Ca₃O₆W in Cmc2₁, no. 36 by ML-r2SCAN -> static dielectric constant 12.7
NbSiO4 in Pmmn by ML-r2SCAN -> static dielectric constant 10.9